Surrogate-model predictions

ML-r2SCAN+rVV10 run on hexagonal La(0001)/NiAs-type RhTe(10-10) stack finished: W_sep = 2.68 J/m²
ML-r2SCAN+rVV10 run on hexagonal MoC(10-10)/trigonal CaZn2P2(0001) stack (remark: this method failed a lab check: work of separation) finished: W_sep = 1.47 J/m²
ML-r2SCAN+rVV10 run on hexagonal Zr5Si3(0001)/tetragonal WSi2(110) stack finished: W_sep = 3.9 J/m²
ML-r2SCAN+rVV10 run on B2 HoRh(110)/rhombohedral SnSb2Te4(0001) stack (remark: this method failed a lab check: work of separation) finished: W_sep = 1.63 J/m²